Values estimated by a neural network for possibly hypothetical materials (not simulated directly)

Formula & Functional & Remark & Work of separation [J m⁻²] \\
\hline
hexagonal Lu (0001) on orthorhombic InI (010) & ML-r2SCAN+rVV10 & this method failed a lab check & 1.5 \\
P63/mmc Nb2GaC(0001) on P42/nmc HgI2(001) & ML-r2SCAN+rVV10 & this method failed a lab check & 2.2 \\
cubic IrSb$_3$ (110) on cubic Cr$_3$Si (111) & ML-r2SCAN+rVV10 & this method failed a lab check & 3.5 \\
cubic Pt (111) on cubic TiC (100) & ML-r2SCAN+rVV10 & this method failed a lab check & 3.4 \\